formula & space group & functional & remark & result \\
\hline
amorphous Co$_{44}$Al$_{24}$Ta$_{23}$Cr$_9$ & - & ML-r2SCAN & a learned potential made the glass & ΔE$_{form}$ -0.05 eV/atom \\
amorphous As$_{60}$Se$_{32}$Te$_8$ & - & ML-r2SCAN+D3 & a learned potential made the glass & energy of formation per atom 0.06 eV/atom \\
amorphous 96SiO$_2$-4TiO$_2$ (mol%) & - & an ML model of a learned potential & - & volumetric mass density 2.17 g cm⁻³ \\
SbTe(10$\bar{1}$0) surface & No. 194 & ML-r2SCAN+rVV10 & - & surface energy γ 0.31 J/m2 \\